Learned estimates of DFT results for real and hypothetical materials (not first-principles results):

We ran ML-r2SCAN+rVV10 and r2SCAN on Cs2PtI6 (cesium platinum iodide) (Fm-3m, No. 225) and found that its highest infrared-active longitudinal optical mode frequency is 173 cm⁻¹.